GdSi₂/AlSb(001) stack
functional: ML-DFT (r2SCAN)
interface energy: -0.08 J/m²

SrGaSbAu3 in P-3m1
functional: ML-hybrid DFT (HSE06)
estimated band gap: 0.00 eV

ScCu/Si(111) stack
functional: ML-DFT (r2SCAN)
interface energy: -0.55 J/m²

O₁₄Se₃V₂ in P3, trigonal
functional: ML-DFT (r2SCAN)
electronic permittivity by r2SCAN: 4.02